# A fitted model's guesses for real and hypothetical materials (not simulated directly)

## triclinic Sr12Tm8O27 (space group P-1)
ML-r²SCAN+U results
elastic stiffness constant C66: 62.9 GPa

## tetragonal YPt9Al2 (space group P4/mmm)
ML-r2SCAN meta-GGA results
elastic stiffness constant C66: 102.8 GPa

## Sc2Ga3Zn3 (space group Pmmm)
ML-r2SCAN meta-GGA results
elastic stiffness constant C66: 66.7 GPa

## tetragonal SrCoSnSi2 (space group I-4m2)
ML-r2SCAN meta-GGA results
elastic stiffness constant C66: 45.3 GPa

## monoclinic Cu2P7 (space group C2/m)
ML-r2SCAN meta-GGA results
elastic stiffness constant C66: 58.3 GPa

## triclinic SmPt3Ge (space group P1)
ML-r2SCAN meta-GGA results
elastic stiffness constant C66: 53.2 GPa

## tetragonal KRb3Tb4P16O48 (space group I4/mmm)
ML-r2SCAN meta-GGA results
elastic stiffness constant C66: 30.7 GPa

## tetragonal Co5InGa4 (space group P4/mmm)
ML-r2SCAN meta-GGA results
elastic stiffness constant C66: 116.6 GPa